Machine-learning estimates, not calculations

| formula | symmetry | case | theory | result |
|---|---|---|---|---|
| alpha-Al2O3 | R-3c | Ag on Al's site next to interstitial O | ML-predicted HSE06 hybrid DFT | binding energy E_b (> 0 is attractive) for (Ag_Al-Oᵢ) (q = -2) formed from Ag_Al (q = -2) + Oᵢ (q = 0) 0.46 eV |
| wurtzite AlN | P63mc | Li on Al's site next to interstitial N | ML-predicted HSE06 hybrid DFT | binding energy E_b (> 0 is attractive) for (Li_Al-Nᵢ) (q = +1) formed from Li_Al (q = 0) + Nᵢ (q = +1) 2.88 eV |
| diamond cubic Si | Fd-3m | I on Si's site next to interstitial Si | ML-estimated HSE06 hybrid DFT | binding energy E_b (> 0 is attractive) for (I_Si-Siᵢ) (q = -1) formed from I_Si (q = 0) + Siᵢ (q = -1) 2.63 eV |
| GaAs | - | bromine substituting for arsenic next to silicon substituting for gallium | ML-predicted HSE06 hybrid DFT | binding energy E_b (> 0 is attractive) for Fermi energy at the conduction band edge 0.42 eV |
| CuAu-I ordered InGaAs₂ | P-4m2 | calcium substituting for gallium next to interstitial lithium, atomically ordered alloy | ML-estimated HSE06 hybrid DFT | binding energy E_b (> 0 is attractive) for (Ca_Ga-Liᵢ) (q = 0) formed from Ca_Ga (q = -1) + Liᵢ (q = +1) 0.43 eV |
| zinc-blende AlAs | F-43m | Ca on Al's site next to Fe on Al's site | ML-predicted HSE06 hybrid DFT | binding energy E_b (> 0 is attractive) for Fermi energy at the valence band edge 0.31 eV |
| beta-Ga₂O₃ | C2/m | chlorine substituting for oxygen next to molybdenum substituting for gallium | ML-HSE06 hybrid DFT | binding energy E_b (> 0 is attractive) for (Cl_O-Mo_Ga) (q = +4) formed from Cl_O (q = +1) + Mo_Ga (q = +3) -1.36 eV |
| bixbyite In₂O₃ | - | scandium substituting for indium next to interstitial hydrogen | ML-estimated HSE06 hybrid DFT | binding energy E_b (> 0 is attractive) for Fermi energy at the conduction band edge 0.17 eV |
| anatase (TiO₂) | - | sulfur substituting for oxygen next to the oxygen vacancy | estimated HSE06 hybrid DFT | binding energy E_b (> 0 is attractive) for (S_O-V_O) (q = +8) formed from S_O (q = +6) + V_O (q = +2) -0.49 eV |
| rutile GeO₂ | P4₂/mnm | copper substituting for germanium next to zinc substituting for germanium | ML-predicted HSE06 hybrid DFT | binding energy E_b (> 0 is attractive) for Fermi energy at the valence band edge 0.68 eV |
| hexagonal La2O3 | P-3m1 | N on O's site next to Re on La's site | ML-estimated HSE06 hybrid DFT | binding energy E_b (> 0 is attractive) for Fermi energy at mid-gap 1.32 eV |
| wurtzite ZnO | P63mc | Ga on Zn's site next to interstitial K | surrogate HSE06 hybrid DFT | binding energy E_b (> 0 is attractive) for (Ga_Zn-Kᵢ) (q = +2) formed from Ga_Zn (q = +1) + Kᵢ (q = +1) -0.5 eV |
| monoclinic HfO₂ | - | beryllium substituting for hafnium next to calcium substituting for hafnium | surrogate HSE06 hybrid DFT | binding energy E_b (> 0 is attractive) for (Be_Hf-Ca_Hf) (q = +1) formed from Be_Hf (q = +1) + Ca_Hf (q = 0) 1.53 eV |
| HfZrO₄ | Pc | arsenic substituting for oxygen next to zinc substituting for hafnium, atomically ordered alloy | ML-HSE06 hybrid DFT | binding energy E_b (> 0 is attractive) for Fermi energy at the conduction band edge 0.18 eV |
| 2H-WSe₂ | P6₃/mmc | silicon substituting for tungsten next to interstitial copper | surrogate HSE06 hybrid DFT | binding energy E_b (> 0 is attractive) for Fermi energy at the conduction band edge 0.98 eV |
| BN | F-43m | Si on N's site next to interstitial Mn | surrogate HSE06 hybrid DFT | binding energy E_b (> 0 is attractive) for (Si_N-Mnᵢ) (q = +1) formed from Si_N (q = -1) + Mnᵢ (q = +2) 3.31 eV |
| GaN | - | interstitial hydrogen next to interstitial nickel | ML-HSE06 hybrid DFT | binding energy E_b (> 0 is attractive) for (Hᵢ-Niᵢ) (q = +3) formed from Hᵢ (q = +1) + Niᵢ (q = +2) -0.9 eV |
| 4H-SiC | - | carbon-on-silicon antisite defect next to selenium substituting for carbon | ML-predicted HSE06 hybrid DFT | binding energy E_b (> 0 is attractive) for (C_Si-Se_C) (q = +2) formed from C_Si (q = 0) + Se_C (q = +2) 1.04 eV |
| alpha-quartz SiO2 | P3221 | N on O's site next to interstitial Cu | estimated HSE06 hybrid DFT | binding energy E_b (> 0 is attractive) for (N_O-Cuᵢ) (q = 0) formed from N_O (q = -1) + Cuᵢ (q = +1) 2.01 eV |
| zircon (ZrSiO₄) | - | titanium substituting for zirconium next to interstitial nitrogen | ML-estimated HSE06 hybrid DFT | binding energy E_b (> 0 is attractive) for neutral pair from neutral constituents 0.55 eV |
| cubic Sc₂O₃ | - | carbon substituting for scandium next to interstitial chromium | ML-predicted HSE06 hybrid DFT | binding energy E_b (> 0 is attractive) for neutral pair from neutral constituents 3.24 eV |
| zinc-blende GaP | F-43m | Ti on Ga's site next to interstitial Cl | ML-predicted HSE06 hybrid DFT | binding energy E_b (> 0 is attractive) for (Ti_Ga-Clᵢ) (q = 0) formed from Ti_Ga (q = 0) + Clᵢ (q = 0) 0.93 eV |
| InGaZnO4 | P2/m | Al on Zn's site next to Nb on Zn's site, an ordered alloy | ML-HSE06 hybrid DFT | binding energy E_b (> 0 is attractive) for (Al_Zn-Nb_Zn) (q = +4) formed from Al_Zn (q = +1) + Nb_Zn (q = +3) -0.81 eV |
| rutile SnO₂ | - | aluminum substituting for tin next to silicon substituting for tin | ML-estimated HSE06 hybrid DFT | binding energy E_b (> 0 is attractive) for (Al_Sn-Si_Sn) (q = -1) formed from Al_Sn (q = -1) + Si_Sn (q = 0) 0.07 eV |
| diamond (C) | - | interstitial chlorine next to interstitial sodium | ML-predicted HSE06 hybrid DFT | binding energy E_b (> 0 is attractive) for (Clᵢ-Naᵢ) (q = +1) formed from Clᵢ (q = 0) + Naᵢ (q = +1) 0.97 eV |
| molybdenite (MoS₂) | P6₃/mmc | gallium substituting for molybdenum next to the sulfur vacancy | surrogate HSE06 hybrid DFT | binding energy E_b (> 0 is attractive) for (Ga_Mo-V_S) (q = -1) formed from Ga_Mo (q = -1) + V_S (q = 0) 0.85 eV |
| monoclinic ZrO₂ | - | calcium substituting for zirconium next to tellurium substituting for oxygen | estimated HSE06 hybrid DFT | binding energy E_b (> 0 is attractive) for (Ca_Zr-Te_O) (q = +2) formed from Ca_Zr (q = 0) + Te_O (q = +2) 2.72 eV |
| Si2N2O | Cmc21 | Cu on Si's site next to O on N's site | estimated HSE06 hybrid DFT | binding energy E_b (> 0 is attractive) for (Cu_Si-O_N) (q = -1) formed from Cu_Si (q = -2) + O_N (q = +1) 2.93 eV |
| MgO | - | iron substituting for magnesium next to scandium substituting for magnesium | ML-HSE06 hybrid DFT | binding energy E_b (> 0 is attractive) for (Fe_Mg-Sc_Mg) (q = 0) formed from Fe_Mg (q = -1) + Sc_Mg (q = +1) 0.63 eV |
| cubic Y2O3 | Ia-3 | Zn on Y's site next to Zn on Y's site | ML-predicted HSE06 hybrid DFT | binding energy E_b (> 0 is attractive) for (Zn_Y-Zn_Y) (q = -2) formed from Zn_Y (q = -1) + Zn_Y (q = -1) 0.08 eV |
| zinc-blende ZnS | F-43m | silver substituting for zinc next to indium substituting for zinc | surrogate HSE06 hybrid DFT | binding energy E_b (> 0 is attractive) for (Ag_Zn-In_Zn) (q = 0) formed from Ag_Zn (q = -1) + In_Zn (q = +1) 0.47 eV |
| HfSiO4 | I41/amd | vacancy of O next to interstitial Fe | surrogate HSE06 hybrid DFT | binding energy E_b (> 0 is attractive) for (V_O-Feᵢ) (q = -1) formed from V_O (q = -1) + Feᵢ (q = 0) 1.92 eV |